ML-r2SCAN+rVV10 predicts that amorphous Si49Sr28Hf23 oxynitride with 39% N (remark: a learned potential made the glass) has a mass density ρ_m of 4.90 g/cm3. ML-r2SCAN+U gives ScZrVO4 (P4122) a ΔE_f of -3.24 eV atom⁻¹. an ML model of a dielectric-dependent hybrid+SOC predicts that the sodium antimonate–LaIn0.5Al0.5O3 heterointerface (substrate: LaAlO3(001)) (remark: this method failed a lab check) has a conduction band offset (LaAl0.5In0.5O3 relative to NaSbO3) of 3.21 eV. ML-r2SCAN predicts that a dilute Ir dopant in Rh has a solution energy referenced to the solute's elemental chemical potential of -0.02 eV. ML-r2SCAN gives Ac5Si3 (I4/mcm, tetragonal) an average linear thermal expansivity at T = 300 K of 12.1 10⁻⁶/K. ML-PBEsol predicts that Y2Cu2Te (P-6m2, hexagonal) has an intrinsic resistivity at 300 K of 57 μΩ cm. ML-r2SCAN predicts that Hf2V3Co (R-3m, rhombohedral) has a ΔE_f of -0.15 eV atom⁻¹. ML-r2SCAN gives a-In13Si18S69 (remark: a learned potential made the glass) a static dielectric constant ε_0 of 7.7. ML-r2SCAN gives Mg9Ti4In3Cu8 (R-3m, rhombohedral) an estimated VBM–CBM gap of 0.00 eV. ML-r2SCAN+rVV10 predicts that the magnesium aluminate (001)/silver(111) interface (remark: this method failed a lab check) has a work of separation (WoS) of 0.63 J m-2. ML-r2SCAN with HSE06 band edges predicts that S on F's site in NH4CsF2 (Pnma) (remark: further charges may be stable) has a (1+/0) thermodynamic transition level above the valence band edge of 3.32 eV. ML-r2SCAN+rVV10 gives MnCr2TaTe6 (R3) a plasma frequency of 1.29 eV.